# Output of a DFT surrogate

With ML-r2SCAN+rVV10, we obtain for amorphous Ti59B27O14 at 2.229 g/cm³ (remark: a learned potential made the glass) an energy of formation of -0.93 eV atom⁻¹.
Calculations on a-Nb11Ni17Si72 with ML-r2SCAN meta-GGA (remark: a learned potential made the glass) yield an energy of formation of 0.04 eV atom⁻¹.
With ML-r2SCAN+rVV10, we obtain for a-La0.75Ta0.25O1.75 (remark: a learned potential made the glass) an energy of formation of -3.61 eV atom⁻¹.
With ML-r2SCAN+rVV10, we obtain for amorphous Si73Al27 oxynitride with 16% N (remark: a learned potential made the glass) an energy of formation of -2.65 eV atom⁻¹.
With ML-r2SCAN+rVV10, we obtain for a-AlZrHfYOxNy (Al:Zr:Hf:Y = 59:31:5:5, O:N = 80:20) (remark: a learned potential made the glass) an energy of formation of -3.00 eV atom⁻¹.
With ML-r2SCAN+rVV10, we obtain for a-Sn76Te24 (remark: a learned potential made the glass) an energy of formation of 0.01 eV atom⁻¹.
Calculations on a-Hf0.54Zr0.46O2 with ML-r2SCAN+rVV10 (remark: a learned potential made the glass) yield an energy of formation of -3.70 eV atom⁻¹.
With ML-r2SCAN+rVV10, we obtain for amorphous Ni64La36 oxynitride with 39% N (remark: a learned potential made the glass) an energy of formation of -1.70 eV atom⁻¹.
Calculations on amorphous Pb95Ir5 oxide with ML-r2SCAN+rVV10 (remark: a learned potential made the glass) yield an energy of formation of -1.20 eV atom⁻¹.
With ML-r2SCAN+rVV10, we obtain for a-Si0.39Ca0.25B0.19Al0.17O1.57 (remark: a learned potential made the glass) an energy of formation of -3.05 eV atom⁻¹.
Calculations on amorphous Hf46Mn36Zr18 oxide with ML-r2SCAN+rVV10 (remark: a learned potential made the glass) yield an energy of formation of -3.05 eV atom⁻¹.
Calculations on Hf16Ni25Ti59 metallic glass with ML-r2SCAN meta-GGA (remark: a learned potential made the glass) yield an energy of formation of -0.12 eV atom⁻¹.